ML estimates for materials that may not exist (not first-principles results).

- (110) NiIn₂O₄ surface in Imma: ML-DFT (r2SCAN) ionization energy 5.3 eV
- (010) K₂NaAlBi₂ surface in Ibam: ML-r2SCAN+rVV10 ionization energy 2.4 eV
- (201̄) Rb₂UTe₂Se surface in C2/m: ML-DFT (r2SCAN) ionization energy 3.1 eV
- C5H4ClNO3S in P21/c, (100) surface: ML-r2SCAN+rVV10 ionization energy 6.4 eV
- (3̄12) Mg₄Sn₅O₁₄ surface in P1̄: ML-DFT (r2SCAN) ionization energy 6.7 eV
- (21̄1̄6) B₂P₂O₇F₂ surface in R3̄: ML-DFT (r2SCAN) ionization energy 9.0 eV
- LiAlO2 in P41212, (103) surface: ML-r2SCAN+rVV10 ionization energy 5.7 eV
- (102) Li₃ReAs₂O₉ surface in I2₁2₁2₁: ML-r2SCAN+U ionization energy 5.7 eV